{"compound": "tin(100)/orthorhombic perovskite-type lanthanum scandate (010) stack", "method": "ML-r2SCAN+rVV10 with HSE06 band edges", "n-type barrier height [eV]": 2.76}
{"compound": "melt-quenched amorphous arsenic-tellurium-selenium (30 at.% As, 52 at.% Te and 18 at.% Se)", "method": "ML-r2SCAN+D3", "remark": "a learned potential made the glass", "predicted band gap excluding tail states [eV]": 1.08}
{"compound": "melt-quenched amorphous Si-Y-La-O (cation ratio Si:Y:La = 75:18:7)", "method": "an ML model of a learned potential", "mass per unit volume [g/cm^3]": 3.01}
{"compound": "intermetallic CaAuInAl", "space_group": "#62", "method": "ML-r2SCAN", "plasma frequency [eV]": 3.95}